ML-DFT (r2SCAN) predicts that B$_{19}$P$_{37}$Zr$_{44}$ glass (remark: a learned potential made the glass) has an energy of formation from the elements of -0.86 eV per atom.

ML-r2SCAN+rVV10 gives amorphous Ge21As7Si7Se65 (remark: a learned potential made the glass) an energy of formation from the elements of -0.21 eV per atom.